Properties predicted by machine learning for materials that may not exist.

[ML-r²SCANh] InNb₃Ti₃Si [Cmmm]: predicted band gap E_g = 0.0 eV